Estimated by a model fitted to DFT

ML-r2SCAN+rVV10 run on BaZnF4(010) on a HfSe3(10-1) substrate finished: separation work = 0.36 J m-2
ML-r2SCAN+rVV10 run on P63/mcm Zr5Si3(0001) on P4/mmm CoPt(100) finished: separation work = 4.46 J m-2
ML-r2SCAN+rVV10 run on NbIr(110) on an Y2Si2O7(110) substrate (remark: this method failed a lab check: work of separation) finished: separation work = 1.89 J m-2
ML-r2SCAN+rVV10 run on Fm-3m LuS(100) on P-4m2 CdZnTe2(100) [zincblende (110)] (remark: this method failed a lab check: work of separation) finished: separation work = 0.68 J m-2
ML-r2SCAN+rVV10 run on Pm-3n Mo3Ge(111) on I-42d MgSiAs2(100) (remark: this method failed a lab check: work of separation) finished: separation work = 3.15 J m-2
ML-r2SCAN+rVV10 run on R3m NiS(11-20) on I4/mcm W2B(211) finished: separation work = 3.17 J m-2
ML-r2SCAN+rVV10 run on YGe(111) on a Pt2B(0001) substrate finished: separation work = 3.13 J m-2
ML-r2SCAN+rVV10 run on Ca4Al6O13(100) on a Sr3Ti2O7(001) substrate finished: separation work = 1.34 J m-2
ML-r2SCAN+rVV10 run on P6/mmm YSi2(11-20) on P21/m V2O5(001) (remark: this method failed a lab check: work of separation) finished: separation work = 1.47 J m-2
ML-r2SCAN+rVV10 run on WSi2(110) on a Bi2GeO5(100) substrate (remark: this method failed a lab check: work of separation) finished: separation work = 1.84 J m-2
ML-r2SCAN+rVV10 run on Pnma Cs2S(001) on R-3m CdCN2(01-12) finished: separation work = 0.47 J m-2
ML-r2SCAN+rVV10 run on Fm-3m CoSi2(110) on F-43m GaSb(110) (remark: this method failed a lab check: work of separation) finished: separation work = 1.49 J m-2
ML-r2SCAN+rVV10 run on Ho(0001) on a ZrSi2(010) substrate finished: separation work = 3.62 J m-2
ML-r2SCAN+rVV10 run on CrSb(0001) on a La4Ti3O12(01-12) substrate (remark: this method failed a lab check: work of separation) finished: separation work = 1.79 J m-2
ML-r2SCAN+rVV10 run on BeO(10-10) on a SrCaGe(001) substrate finished: separation work = 0.9 J m-2
ML-r2SCAN+rVV10 run on Cu2ZnGeTe4(001) on a MgS(100) substrate finished: separation work = 0.38 J m-2
ML-r2SCAN+rVV10 run on TiAlN2(001) [rock salt (100)] on a Cu3Sn(001) substrate finished: separation work = 1.61 J m-2
ML-r2SCAN+rVV10 run on P63/mcm Ta5N6(0001) on R-3 NiTiO3(0001) (remark: this method failed a lab check: work of separation) finished: separation work = 4.49 J m-2
ML-r2SCAN+rVV10 run on P-3m1 MgBr2(0001) on C2/c Bi2Ti4O11(201) finished: separation work = 0.2 J m-2
ML-r2SCAN+rVV10 run on Pnnm CaCl2(100) on Pnma Sr2Si(010) finished: separation work = 0.59 J m-2
ML-r2SCAN+rVV10 run on tetragonal MoO2(001) on a TaTe2(20-1) substrate finished: separation work = 0.67 J m-2
ML-r2SCAN+rVV10 run on Fd-3m ZrW2(100) on P-3m1 SrMg2As2(0001) (remark: this method failed a lab check: work of separation) finished: separation work = 2.46 J m-2
ML-r2SCAN+rVV10 run on CaAg(010) on a RuB2(001) substrate finished: separation work = 2.93 J m-2
ML-r2SCAN+rVV10 run on ZrRh3(110) on a Nb3Al2C(110) substrate finished: separation work = 5.1 J m-2